Estimates, from a fitted model

For each compound: ML-estimated band gap [eV]; ML-estimated volume per atom [Å³]; ML-estimated polycrystalline bulk modulus [GPa]; ML-estimated electronic permittivity
CdSiWO₆ | 3.8 11.9 130 4.1
Cs2NaAlCl6 | 7.1 28 22 2.7
RbLi₃PbS₄ | 2.1 23 24 4.4
Ti₀.₁Ge₀.₉O₂ | 4.3 11.9 110 3.5
AgAl0.7Cr0.3Te2 | 0.9 28 40 9
As0.95P0.05 | 0.70 23 35 15
K₃BO₂ | 3.7 20 29 2.5
CaMnSO | 2.8 18.0 70 4.5
Cd₃AgSe₆P | 1.7 26 42 6.9
Na₂In₂SnS₆ | 2.6 26 24 4.6
Ru₀.₅Ti₀.₅S₁.₉ | 0.54 17.4 61 17
FeNiAsO₅ | 2.3 11.3 120 4.1
Rb₂Mo₃S₃O₁₆ | 3.0 15.3 26 3.5
Nd₀.₉₇Sm₀.₀₃Se₁.₉ | 1.0 25 74 12
SrCa₁₁Co₆WO₂₄ | 1.7 12.3 140 4.5
TaB0.2Bi0.8O4 | 3.6 13.1 120 5.3